Formula & Space group & Theory & Remark & Result \\
\hline
YGa2 on SiGe(110) & - & ML-r2SCAN with HSE06 band edges & this method failed a lab check & E$_c$ − E$_F$ at the interface 0.59 eV \\
(001) HfGa surface & Cmcm, No. 63 & ML-PBEsol & - & surface energy per unit area 2.06 J/m2 \\